Crystal; Symmetry; Method; Effective mass of electrons [m₀]
Zn₂GeTe₄; Pnma; ML-r²SCAN+rVV10; 0.46
Cs₁₆Np₇UAg₇I₄₂Br₆; P-3m1; ML-r²SCAN+U+rVV10; 8.3
KLuMg₆S₈; R-3m; ML-r²SCAN; 0.55
La2Cu2O5; C2221; ML-r²SCAN+U; 3.4
LiBrS₄·H₂S; C2/c; ML-r²SCAN; 1.35
KBaMnF₆; P3m1; ML-r²SCAN+U; 13.7
LaAlS₃; C2/c; ML-r²SCAN+rVV10; 1.59
C18H12N2O4Zn; P-1; ML-r²SCAN+rVV10; 7.6
H2TeS4; Cc; ML-r²SCAN+rVV10; 1.25
AgCuF₇; Pnma; ML-r²SCAN; 1.99
Ag2Sc2ZrS6; P-31m; ML-r²SCAN; 0.86
SiF₃; Fm-3m; ML-r²SCAN; 0.83
Ca₃ZrPaMnFe₃O₁₂; C2/m; ML-r²SCAN+U; 4.4
BaNi₂Sc₈O₁₅; Cmc2₁; ML-r²SCAN+U; 12.1
Rb₄Hg₃F₁₀; I4/mmm; ML-r²SCAN; 0.53
ordered Hg₀.₇₅Zn₀.₂₅Se; I-42m; ML-r²SCAN+rVV10, without spin-orbit coupling, over all directions; 0.050
BaCd(OH)2Cl2; P3m1; ML-r²SCAN+rVV10; 0.43
RbNbH₂Cl₈; P-1; ML-r²SCAN+rVV10; 5.3
Mg₈H₂As₄S; I4/mmm; ML-r²SCAN; 0.42
C₁₇H₁₉Ni; P2₁; ML-r²SCAN+rVV10; 9.2
C₁₅H₁₇NO₂; P-1; ML-r²SCAN+rVV10; 6.7
CaAu₂Cl₈; Pnnm; ML-r²SCAN; 1.84
Ca₃Cu₂O₄I₂; I4/mmm; ML-r²SCAN+rVV10; 0.97
TiRhSb; F-43m; ML-r²SCAN; 0.98
NaLiCa₄Sb₂O₂; Pmm2; ML-HSE06 with spin-orbit coupling where it matters, over all directions; 0.30
Zr2N2O; P-3m1; ML-r²SCAN; 0.56
Li4BiPH2; P21; ML-r²SCAN+rVV10; 0.35
K₂MgHgI₆; P1; ML-r²SCAN+rVV10; 0.69
Pb₂HgO₂Cl₂; C2/m; ML-r²SCAN+rVV10; 0.53
CsONa·2H₂O; Pca2₁; ML-r²SCAN; 0.45
MnFe3Pd4Pt8O24; P-1; ML-r²SCAN+U; 4.5
RbSeBr₃; I-4; ML-r²SCAN+rVV10; 1.12